In0.9375Al0.0625As0.5P0.5/In0.3125Al0.6875As0.5P0.5 interface, (001) orientation, at the in-plane lattice constant of InP | ML-HSE06 + spin-orbit coupling (remark: this method failed a lab check) | VBO (In0.9375Al0.0625As0.5P0.5 − In0.3125Al0.6875As0.5P0.5) 0.22 eV
Al0.75Ga0.25As0.5625Sb0.4375/AlAs on InP(001) | ML-HSE06 + spin-orbit coupling (remark: this method failed a lab check) | VBO (Al0.75Ga0.25As0.5625Sb0.4375 − AlAs) 0.46 eV
InAs/In0.1875Al0.8125As0.6875Sb0.3125 on InAs(110) | ML-HSE06 + spin-orbit coupling (remark: this method failed a lab check) | VBO (InAs − In0.1875Al0.8125As0.6875Sb0.3125) -0.05 eV
Al0.5625Ga0.4375As0.25Sb0.75/InP interface, (001) orientation, at the in-plane lattice constant of GaP0.1875Sb0.8125 | ML-HSE06 + spin-orbit coupling (remark: this method failed a lab check) | VBO (Al0.5625Ga0.4375As0.25Sb0.75 − InP) 0.67 eV
In0.5Al0.0625Ga0.4375As/AlAs interface, (001) orientation, at the in-plane lattice constant of InP | ML-HSE06 + spin-orbit coupling (remark: this method failed a lab check) | VBO (In0.5Al0.0625Ga0.4375As − AlAs) 0.36 eV
Cd0.3125Mg0.6875S/Al0.75Ga0.25As0.6875P0.3125 interface, (001) orientation, at the in-plane lattice constant of Al0.5625Ga0.4375As | ML-HSE06 + spin-orbit coupling (remark: this method failed a lab check) | VBO (Cd0.3125Mg0.6875S − Al0.75Ga0.25As0.6875P0.3125) -1.75 eV
Al0.0625Ga0.9375P0.375Sb0.625/AlAs0.5625Sb0.4375 interface, (001) orientation, at the in-plane lattice constant of InP | ML-HSE06 + spin-orbit coupling (remark: this method failed a lab check) | VBO (Al0.0625Ga0.9375P0.375Sb0.625 − AlAs0.5625Sb0.4375) 0.50 eV
Hg0.5625Zn0.4375S/AlAs0.125P0.875 on In0.0625Al0.9375P(001) | ML-HSE06 + spin-orbit coupling (remark: this method failed a lab check) | VBO (Hg0.5625Zn0.4375S − AlAs0.125P0.875) -0.02 eV
Al0.125Ga0.875Sb/AlAs0.3125Sb0.6875 interface, (001) orientation, at the in-plane lattice constant of InAs | ML-HSE06 + spin-orbit coupling (remark: this method failed a lab check) | VBO (Al0.125Ga0.875Sb − AlAs0.3125Sb0.6875) 0.53 eV
In0.375Al0.5625Ga0.0625P/GaAs on GaAs(001) | ML-HSE06 + spin-orbit coupling (remark: this method failed a lab check) | VBO (In0.375Al0.5625Ga0.0625P − GaAs) -0.77 eV
In0.4375Ga0.5625As/In0.625Al0.375P interface, (001) orientation, at the in-plane lattice constant of GaAs | ML-HSE06 + spin-orbit coupling (remark: this method failed a lab check) | VBO (In0.4375Ga0.5625As − In0.625Al0.375P) 0.77 eV
Si0.0625Ge0.9375/Cd0.25Mg0.75S0.75Se0.25 interface, (001) orientation, at the in-plane lattice constant of GaP | ML-HSE06 + spin-orbit coupling (remark: this method failed a lab check) | VBO (Si0.0625Ge0.9375 − Cd0.25Mg0.75S0.75Se0.25) 2.41 eV
GaAs/In0.3125Al0.25Ga0.4375As interface, (110) orientation, at the in-plane lattice constant of InAs0.9375P0.0625 | ML-HSE06 + spin-orbit coupling (remark: this method failed a lab check) | VBO (GaAs − In0.3125Al0.25Ga0.4375As) 0.21 eV
Al0.25Ga0.75As0.25Sb0.75/In0.3125Al0.6875Sb interface, (001) orientation, at the in-plane lattice constant of Al0.375Ga0.625Sb | ML-HSE06 + spin-orbit coupling (remark: this method failed a lab check) | VBO (Al0.25Ga0.75As0.25Sb0.75 − In0.3125Al0.6875Sb) 0.07 eV
In0.0625Al0.9375As/Zn0.6875Mg0.3125S0.5Te0.5 on InP(001) | ML-HSE06 + spin-orbit coupling (remark: this method failed a lab check) | VBO (In0.0625Al0.9375As − Zn0.6875Mg0.3125S0.5Te0.5) 0.34 eV
In0.5Al0.25Ga0.25As/In0.75Al0.25As interface, (001) orientation, at the in-plane lattice constant of InP | ML-HSE06 + spin-orbit coupling (remark: this method failed a lab check) | VBO (In0.5Al0.25Ga0.25As − In0.75Al0.25As) -0.07 eV
In0.875Al0.125P/AlAs0.75Sb0.25 on In0.4375Ga0.5625As(001) | ML-HSE06 + spin-orbit coupling (remark: this method failed a lab check) | VBO (In0.875Al0.125P − AlAs0.75Sb0.25) -0.34 eV
Si0.25Ge0.75/Si0.59375Ge0.40625 interface, (001) orientation, at the in-plane lattice constant of Si | ML-HSE06 + spin-orbit coupling (remark: this method failed a lab check) | VBO (Si0.25Ge0.75 − Si0.59375Ge0.40625) 0.36 eV
In0.25Ga0.75As0.6875Sb0.3125/AlAs0.625Sb0.375 interface, (001) orientation, at the in-plane lattice constant of GaSb | ML-HSE06 + spin-orbit coupling (remark: this method failed a lab check) | VBO (In0.25Ga0.75As0.6875Sb0.3125 − AlAs0.625Sb0.375) 0.39 eV
GaAs0.625P0.375/In0.125Al0.5Ga0.375As on ZnSe(110) | ML-HSE06 + spin-orbit coupling (remark: this method failed a lab check) | VBO (GaAs0.625P0.375 − In0.125Al0.5Ga0.375As) 0.08 eV
ZnS/In0.625Al0.375As0.4375P0.5625 on HgS(001) | ML-HSE06 + spin-orbit coupling (remark: this method failed a lab check) | VBO (ZnS − In0.625Al0.375As0.4375P0.5625) -0.67 eV
AlAs/In0.3125Al0.6875As0.375P0.625 interface, (001) orientation, at the in-plane lattice constant of GaAs | ML-HSE06 + spin-orbit coupling (remark: this method failed a lab check) | VBO (AlAs − In0.3125Al0.6875As0.375P0.625) 0.06 eV
In0.0625Ga0.9375As0.125P0.875/ZnSe interface, (001) orientation, at the in-plane lattice constant of GaAs | ML-HSE06 + spin-orbit coupling (remark: this method failed a lab check) | VBO (In0.0625Ga0.9375As0.125P0.875 − ZnSe) 0.61 eV
GaAs0.75Sb0.25/In0.5625Al0.4375P interface, (001) orientation, at the in-plane lattice constant of GaAs | ML-HSE06 + spin-orbit coupling (remark: this method failed a lab check) | VBO (GaAs0.75Sb0.25 − In0.5625Al0.4375P) 1.09 eV
Si/GaAs interface, (001) orientation, at the in-plane lattice constant of Ge0.9Sn0.1 | ML-HSE06 + spin-orbit coupling (remark: this method failed a lab check) | VBO (Si − GaAs) -0.05 eV
In0.3125Ga0.6875As/AlP0.25Sb0.75 on InP(110) | ML-HSE06 + spin-orbit coupling (remark: this method failed a lab check) | VBO (In0.3125Ga0.6875As − AlP0.25Sb0.75) -0.13 eV
MgS0.8125Se0.1875/Al0.3125Ga0.6875As0.9375Sb0.0625 interface, (110) orientation, at the in-plane lattice constant of Ge | ML-HSE06 + spin-orbit coupling (remark: this method failed a lab check) | VBO (MgS0.8125Se0.1875 − Al0.3125Ga0.6875As0.9375Sb0.0625) -2.35 eV
In0.8125Al0.1875As0.625P0.375/InAs interface, (001) orientation, at the in-plane lattice constant of GaSb | ML-HSE06 + spin-orbit coupling (remark: this method failed a lab check) | VBO (In0.8125Al0.1875As0.625P0.375 − InAs) -0.10 eV
Si0.03125Ge0.96875/Si0.21875Ge0.78125 interface, (001) orientation, at the in-plane lattice constant of GaAs | ML-HSE06 + spin-orbit coupling (remark: this method failed a lab check) | VBO (Si0.03125Ge0.96875 − Si0.21875Ge0.78125) 0.15 eV
In0.4375Ga0.5625As/Al0.8125Ga0.1875As interface, (001) orientation, at the in-plane lattice constant of GaAs | ML-HSE06 + spin-orbit coupling (remark: this method failed a lab check) | VBO (In0.4375Ga0.5625As − Al0.8125Ga0.1875As) 0.62 eV
ZnS0.375Te0.625/Cd0.125Mg0.875Te interface, (001) orientation, at the in-plane lattice constant of InP | ML-HSE06 + spin-orbit coupling (remark: this method failed a lab check) | VBO (ZnS0.375Te0.625 − Cd0.125Mg0.875Te) 0.09 eV
GaAs/In0.5Al0.5P interface, (001) orientation, at the in-plane lattice constant of AlAs0.6875P0.3125 | ML-HSE06 + spin-orbit coupling (remark: this method failed a lab check) | VBO (GaAs − In0.5Al0.5P) 0.78 eV